Estimates for ideal, clean interfaces

cubic HfB₁₂ (100) on a cubic KBr (100) substrate; ML-estimated r2SCAN+rVV10 (remark: this method failed a lab check: work of separation); work of separation: 0.4 J/m^2